Estimates, from a fitted model

# ML-estimated optical dielectric constant; ML-estimated formation enthalpy [eV per atom]
I4Os, 7.8 -0.05
AgCl3Co (Pm-3m), 3.7 -0.89
Ge0.09Pb0.9Se0.91S0.1, 20 -0.47
Cl10Ni15S34Te12, 8 -0.38
Ag2Au3K5O23P6, 3.0 -1.92
Cd0.81Zn0.19O, 5.1 -1.40
Zr0.25Hf0.75Br2.87, 7.5 -1.58
BiRhSb, 33 -0.32
Co0.75Mg0.25F2, 2.1 -2.71
KMnFeI5, 4.1 -0.85
CeEu3Lu6Se14, 7.2 -2.11
Al2B2CaO7, 2.3 -3.18
Br3Lu, 3.4 -2.12
PbZr0.09Ti0.91O3, 5.8 -2.54
Cl7Cs3Se, 3.2 -1.48
BiBr7 (Pnma), 5.4 -0.40
Bi(GaO2)3, 4.1 -1.93
CuLi2O7V2, 4.0 -2.21
ClSbSe, 8 -0.56
BeS2, 6.3 -0.77
Dy2NiO4, 4.5 -3.08
HgAs2, 15 0.02
TeS2 (tellurium disulfide), 9 0.00
DyHgRbTe3 (Cmcm), 7.3 -1.08